Task: estimate the ML-DD-RSH-CAM result for P(S) in Sr3Sn2S7 in Pbam, No. 55 (remark: further charges may be stable).
Answer: donor level (+/0) above E_v 1.19 eV

Task: estimate the ML-HSE06 result for Mn(i) in Ti3Mn3Ga2As2O17 in Pm, No. 6 (remark: further charges may be stable).
Answer: donor level (+/0) above E_v 2.33 eV

Q: What does ML-HSE06 give for Vac(Se) in BaCa2Se3 in P-3m1, No. 164 (remark: further charges may be stable)?
A: The donor level (+/0) above E_v is 2.53 eV.

Q: What does ML-HSE06 give for Mg(Al) in La4Al2O9 in P21/c, No. 14 (remark: further charges may be stable)?
A: The donor level (+/0) above E_v is 0.55 eV.

Task: estimate the ML-r2SCAN+rVV10 with HSE06 band edges result for Hg(i) in HgAu2S2 in C2/m, No. 12 (remark: further charges may be stable).
Answer: donor level (+/0) above E_v 1.19 eV

Q: What does ML-HSE06 give for Br(S) in SrSc2S4 in Pnma, No. 62 (remark: further charges may be stable)?
A: The donor level (+/0) above E_v is 2.34 eV.

Q: What does ML-HSE06 give for Pd(O) in BaGa2Si2O8 in C2/c, No. 15 (remark: further charges may be stable)?
A: The donor level (+/0) above E_v is 2.64 eV.

Task: estimate the ML-HSE06 result for O(F) in KLiRuF6 in P312, No. 149 (remark: further charges may be stable).
Answer: donor level (+/0) above E_v 0.52 eV

Task: estimate the ML-r2SCAN+rVV10 with HSE06 band edges result for H(i) in HgCdTe2 in P-4m2, No. 115 (remark: further charges may be stable).
Answer: donor level (+/0) above E_v 0.71 eV

Q: What does ML-r2SCAN with HSE06 band edges give for Ni on Sn's site in BaCu2SnS4 in P3121 (remark: further charges may be stable)?
A: The donor level (+/0) above E_v is 0.23 eV.

Q: What does ML-HSE06 give for Pm on Cd's site in Cd2ZnS3 in Cc (remark: further charges may be stable; 4f levels left out)?
A: The donor level (+/0) above E_v is 2.41 eV.

Task: estimate the ML-HSE06 result for N(O) in Tb9Gd3Ga4O24 in Cc, No. 9 (remark: further charges may be stable; 4f levels left out).
Answer: donor level (+/0) above E_v 1.52 eV

Task: estimate the ML-r2SCAN with HSE06 band edges result for O vacancy in Na2ReO3 in P63/mcm (remark: further charges may be stable).
Answer: donor level (+/0) above E_v 0.98 eV

Task: estimate the ML-HSE06 result for Cl on S's site in Sr2Pd2S6 in P21/c (remark: further charges may be stable).
Answer: donor level (+/0) above E_v 0.72 eV

Task: estimate the ML-HSE06 result for N(P) in Rb4Na24Ge3P18 in Fd-3m, No. 227 (remark: further charges may be stable).
Answer: donor level (+/0) above E_v 0.42 eV

Task: estimate the ML-DD-RSH-CAM result for Mg on Cu's site in CuAsSe2 in Pnma (remark: further charges may be stable).
Answer: donor level (+/0) above E_v 1.05 eV

Task: estimate the ML-HSE06 result for Ag on Al's site in AgAlTeSe in Cc (remark: further charges may be stable).
Answer: donor level (+/0) above E_v 0.04 eV

Q: What does ML-r2SCAN with HSE06 band edges give for N on O's site in ZrW2O8 in P213 (remark: further charges may be stable)?
A: The donor level (+/0) above E_v is 1.56 eV.

Task: estimate the ML-r2SCAN+rVV10 with HSE06 band edges result for Al(N) in PNF2 in Cmc21, No. 36 (remark: further charges may be stable).
Answer: donor level (+/0) above E_v 2.23 eV

Q: What does ML-r2SCAN with HSE06 band edges give for Sb vacancy in CsSnSb in Pnma (remark: further charges may be stable)?
A: The donor level (+/0) above E_v is 0.75 eV.

Task: estimate the ML-r2SCAN with HSE06 band edges result for P on Ge's site in Mg2GeO4 in Fd-3m (remark: further charges may be stable).
Answer: donor level (+/0) above E_v 4.79 eV

Q: What does ML-HSE06 give for N(S) in SiSeS in C2/m, No. 12 (remark: further charges may be stable)?
A: The donor level (+/0) above E_v is 0.33 eV.

Q: What does ML-r2SCAN with HSE06 band edges give for Eu(Te) in Cd4TeS3 in P3m1, No. 156 (remark: further charges may be stable)?
A: The donor level (+/0) above E_v is 0.50 eV.

Q: What does ML-HSE06 give for Nb on Lu's site in LuNbO4 in C2/c (remark: further charges may be stable)?
A: The donor level (+/0) above E_v is 4.18 eV.